# ML estimates

CoHfF₆ (space group R-3m, rhombohedral) by ML-r2SCAN+U → spacing between the uppermost valence band and the next one of like spin 0.003 eV